According to ML-r2SCAN, a (101) slab of GdTe7Ru4Se2 (P4_2mc, No. 105) has a surface formation energy of 0.75 J m-2.
At the ML-r2SCAN+U+rVV10 level, MoF4 (P6, No. 168) shows an effective mass (holes) of 13.1 mₑ.